{"formula": "hexagonal copper uranium selenide Cu₂U₃Se₇", "sg": "#173", "xc": "ML-r2SCAN meta-GGA", "r2SCAN electronic dielectric constant": 13}
{"formula": "tetragonal MgBeSiS₄", "sg": "#82", "xc": "ML-r2SCAN+rVV10", "effective mass of a hole (m*h) [m_e]": 1.6}
{"formula": "Al (001) in contact with NaTaO₃ (010) (orthorhombic perovskite structure)", "xc": "ML-r2SCAN+rVV10", "remark": "this method failed a lab check", "reversible work per unit area to separate the interface into two free surfaces [J/m2]": 0.7}
{"formula": "monoclinic Mg₂As₂S₇", "sg": "#12", "xc": "ML-r2SCAN meta-GGA", "effective mass of a hole (m*h) [m_e]": 1.4}
{"formula": "monoclinic intermetallic Mn₁₂Cu₁₂Pt₄Rh₃(110) surface", "sg": "#8", "xc": "ML-r2SCAN meta-GGA", "specific surface energy [J/m2]": 1.8}
{"formula": "Ba2BiInS5", "sg": "Cmc21", "case": "interstitial H, in the growth that favours it most", "xc": "ML-r2SCAN+rVV10 with HSE06 band edges", "remark": "further charges may be stable", "defect formation energy with EF halfway between the VBM and CBM [eV]": 1.1}
{"formula": "monoclinic ScSbN", "sg": "#11", "case": "Sc_Sb + Sb_Sc antisite pair, charge: 0", "xc": "ML-r2SCAN meta-GGA", "defect formation energy E_form of a closely spaced antisite pair [eV]": 3.5}
{"formula": "Hf6Nb12Ge6Au3C10", "sg": "Pnma", "case": "(001) surface", "xc": "ML-RPBE", "DFT (RPBE) adsorption energy for H* [eV]": 0.0}